Crystal; Symmetry; Theory; Volume [Å³/atom]
ThCaLi2Cl8; P-1; ML-r2SCAN+U+rVV10; 26.2